ML-r2SCAN+rVV10 with HSE06 band edges predicts that hexagonal BaTiSi3O9(0001) on trigonal silicon nitride (10-10) has a valence band step from Si3N4 to BaTiSi3O9 of -1.47 eV.